| crystal | method | remark | φBn [eV] |
|---|---|---|---|
| Ag (100)/ZnRh2O4 (111) Schottky contact | ML-r²SCAN+rVV10 with HSE06 band edges | this method failed a lab check | 1.59 |